YBi<sub>7</sub>V<sub>24</sub>O<sub>72</sub> [No. 5] | ML-optB86b-vdW | energy of formation -2.3 eV per atom
Mn<sub>3</sub>CoTi<sub>2</sub> [No. 65] | ML-r²SCAN | energy of formation -0.2 eV per atom